Estimated by a model fitted to DFT

surrogate r2SCAN predicts that Ga migration by the interstitial mechanism in Y3Al5O12 in Ia-3d (garnet, charge -1) has a migration barrier of 0.66 eV.
ML-estimated HSE06 gives As on C's site next to interstitial N in 4H-SiC in P63mc a binding energy (positive if they attract) (between neutral defects) of 1.47 eV.
ML-estimated r2SCAN gives diffusion of interstitial vanadium in cubic SiGe in F-43m (ordered zinc-blende, q = +3) a migration barrier of 1.29 eV.
estimated HSE06 gives the N-In pair (NO–InAl) in theta-Al2O3 in C2/m (remark: shallow levels aren't counted) a transition level above valence band (+3/+2) of 0.35 eV.